| crystal | symmetry | theory | remark | estimated band gap [eV] |
|---|---|---|---|---|
| hexagonal MoMnSb | P6$_3$mc | ML-HSE06 hybrid DFT | - | 0.0 |
| rhombohedral Y$_6$MoO$_{12}$ | R3 | ML-DD-RSH-CAM with spin-orbit coupling | - | 4.9 |
| monoclinic Hg$_2$MnBe$_2$Se$_5$ | Cc | ML-HSE06 hybrid DFT | - | 1.8 |
| LuNbO4 | P2/c | ML-HSE06 hybrid DFT | - | 5.0 |
| tetragonal CaLaCu$_4$Sn$_6$O$_{10}$ | P4/nmm | ML-HSE06 hybrid DFT | - | 0.0 |
| trigonal Rb$_8$Ac$_{16}$FeCu$_7$Te$_8$Se$_{24}$ | P3m1 | ML-HSE06 hybrid DFT | - | 1.3 |
| Sr3PbGa2Ta2O12 | R-3 | ML-DD-RSH-CAM with spin-orbit coupling | - | 5.6 |
| trigonal Sn$_2$Te$_3$ | P$\bar{3}$m1 | ML-HSE06 hybrid DFT | - | 0.0 |
| hexagonal Ca$_2$ZnSn$_2$Au$_2$O | P$\bar{6}$m2 | ML-HSE06 hybrid DFT | - | 0.0 |
| monoclinic IrB$_{26}$N$_{27}$ | Cm | ML-HSE06 hybrid DFT | - | 2.9 |
| tetragonal KNaPrTaO$_5$ | P4/nmm | ML-HSE06 hybrid DFT | 4f levels left out | 5.1 |
| orthorhombic CsMgRhF$_6$ | Imma | ML-HSE06 hybrid DFT | - | 3.6 |
| orthorhombic SrInF$_5$ | Immm | ML-HSE06 hybrid DFT | - | 7.1 |
| tetragonal NaTh$_2$MgCo$_4$N$_4$ | P4$_2$/nnm | ML-HSE06 hybrid DFT | - | 0.0 |
| LuAlGeH | P4/nmm | ML-HSE06 hybrid DFT | - | 0.0 |
| monoclinic AgSr$_2$AuO$_4$ | C2/m | ML-HSE06 hybrid DFT | - | 2.6 |
| NaLiAl3SbSe4 | Cc | ML-HSE06 hybrid DFT | - | 2.7 |
| rhombohedral Cu$_2$TeBr$_6$ | R$\bar{3}$ | ML-HSE06 hybrid DFT | - | 2.3 |
| tetragonal lutetium oxide fluoride | I$\bar{4}$ | ML-HSE06 hybrid DFT | - | 6.8 |
| Pb8In15SbO40 | Cm | ML-HSE06 hybrid DFT | - | 0.6 |
| monoclinic RbTiO$_3$ | C2/m | ML-HSE06 hybrid DFT | - | 4.5 |
| Mg3CdSn4P8 | P1 | ML-HSE06 hybrid DFT | - | 2.0 |
| Li3Be2Ga9HgAs12 | P21 | ML-HSE06 hybrid DFT | - | 1.3 |
| monoclinic LaBi$_3$Te$_6$ | P2$_1$/m | ML-HSE06 hybrid DFT | - | 1.1 |